Machine-learning estimates, not calculations

We ran surrogate r²SCAN+rVV10 on hexagonal LaCu2(0001) on wurtzite-derived Zn2PN3(100) (remark: this method failed a lab check: work of separation) and found that its work of separation is 1.93 J/m².

We ran surrogate r²SCAN+rVV10 on P4/mmm TiAl(101) on I4/mmm Pt2Si(101) and found that its work of separation is 3.4 J/m².

When Ti(0001) in contact with ζ-Fe2N-type Mo2C(101) is calculated with surrogate r²SCAN+rVV10 (remark: this method has passed no lab check, and failed one on pairs that react), the work of separation is 5.15 J/m².

We ran surrogate r²SCAN+rVV10 on cubic Ba3SnO(100) on tetragonal Cu2S(101) (remark: this method failed a lab check: work of separation) and found that its work of separation is 1.83 J/m².

When Imma Ca3GeO(121) on R-3m SrCN2(01-12) is calculated with surrogate r²SCAN+rVV10, the work of separation is 0.91 J/m².

We ran surrogate r²SCAN+rVV10 on rhombohedral Pt2Te3(0001) on SiC(111)A (F-43m) (remark: this method failed a lab check: work of separation) and found that its work of separation is 0.86 J/m².

We ran surrogate r²SCAN+rVV10 on rhombohedral KPrS2(10-14) on rhombohedral KLaS2(10-14) and found that its work of separation is 0.96 J/m².

We ran surrogate r²SCAN+rVV10 on Fm-3m NaH(100) on Pca21 ZrO2(100) and found that its work of separation is 0.68 J/m².

When hexagonal Hf(10-10) on hexagonal GaN(11-20) is calculated with surrogate r²SCAN+rVV10 (remark: this method failed a lab check: work of separation), the work of separation is 3.29 J/m².

We ran surrogate r²SCAN+rVV10 on P6/mmm YCu5(0001) on P3121 Se(10-10) (remark: this method failed a lab check: work of separation) and found that its work of separation is 2.94 J/m².

When tetragonal ZrSiS(001) on cubic BeS(100) is calculated with surrogate r²SCAN+rVV10 (remark: this method failed a lab check: work of separation), the work of separation is 0.75 J/m².

We ran surrogate r²SCAN+rVV10 on hexagonal NbN(10-11) on rhombohedral CdCN2(11-20) (remark: this method failed a lab check: work of separation) and found that its work of separation is 2.28 J/m².

We ran surrogate r²SCAN+rVV10 on tetragonal CdSnAs2(110) on rhombohedral Bi2Se3(0001) and found that its work of separation is 0.24 J/m².

When I41md NbP(001) on Fm-3m NaI(100) is calculated with surrogate r²SCAN+rVV10 (remark: this method failed a lab check: work of separation), the work of separation is 0.8 J/m².

We ran surrogate r²SCAN+rVV10 on fcc Al(100) on trigonal CuScS2(11-20) (remark: this method failed a lab check: work of separation) and found that its work of separation is 0.95 J/m².

When cubic Nb3Ge(111) on bcc Li(111) is calculated with surrogate r²SCAN+rVV10, the work of separation is 2.05 J/m².

We ran surrogate r²SCAN+rVV10 on tetragonal CuAl2(101) on orthorhombic SiS2(110) (remark: this method failed a lab check: work of separation) and found that its work of separation is 0.26 J/m².

We ran surrogate r²SCAN+rVV10 on P-3m1 Zr5Te6(11-20) on P6/mmm YSi2(11-20) and found that its work of separation is 1.41 J/m².

When bcc Li(100) on cubic SrSe(100) is calculated with surrogate r²SCAN+rVV10 (remark: this method failed a lab check: work of separation), the work of separation is 0.5 J/m².

When bcc V(100) on tetragonal MnF2(110) is calculated with surrogate r²SCAN+rVV10 (remark: this method failed a lab check: work of separation), the work of separation is 2.02 J/m².

We ran surrogate r²SCAN+rVV10 on P21/c Pd7Se2(001) on Pm-3m LiTl(100) and found that its work of separation is 2.25 J/m².

When fcc Pd(110) on orthorhombic La2TiO5(001) is calculated with surrogate r²SCAN+rVV10 (remark: this method failed a lab check: work of separation), the work of separation is 1.77 J/m².

When Fm-3m Rh2P(110) on P63/mmc AuSn(0001) is calculated with surrogate r²SCAN+rVV10, the work of separation is 2.39 J/m².

When Fm-3m NiSi2(111) on P-62m TaN(10-10) is calculated with surrogate r²SCAN+rVV10, the work of separation is 2.99 J/m².

When rhombohedral MgAl2Se4(0001) on cubic CsBr(110) is calculated with surrogate r²SCAN+rVV10, the work of separation is 0.21 J/m².

When tetragonal AlInAs2(001) [zincblende (100)] on orthorhombic Sr3As4(110) is calculated with surrogate r²SCAN+rVV10, the work of separation is 0.95 J/m².

When AgMg(110) in contact with HfO2(−111) (baddeleyite type) is calculated with surrogate r²SCAN+rVV10 (remark: this method failed a lab check: a work of adhesion's change between two substrates), the work of separation is 0.86 J/m².

When Fd-3m ScNi2(100) on P4/mmm MnGa(001) is calculated with surrogate r²SCAN+rVV10, the work of separation is 3.67 J/m².

We ran surrogate r²SCAN+rVV10 on orthorhombic PtGe2(101) on tetragonal CoGa3(001) and found that its work of separation is 2.64 J/m².

We ran surrogate r²SCAN+rVV10 on Pm-3m KZnF3(110) on F-43m GaAs(110) and found that its work of separation is 0.83 J/m².

When cubic KCl(100) on wurtzite CuI(11-20) is calculated with surrogate r²SCAN+rVV10, the work of separation is 0.17 J/m².

We ran surrogate r²SCAN+rVV10 on η′-Cu6Sn5(001) on CaCu5-type YCo5(11-21) and found that its work of separation is 3.1 J/m².